Estimates, from a fitted model

# ML-estimated formation enthalpy [eV/atom]; ML-estimated average atomic volume [Å³ per atom]
U2GeH4O10 | -2.24 12.77
PuGe6 | -0.23 19.41
Co4Th | -0.19 14.78
Mg9Zr3PoS6Cl20 | -1.95 23.7
UBi3 | -0.32 29.1
CoPu | -0.24 17.10
UH3N9 | 0.05 12.32
GeU | -0.50 22.8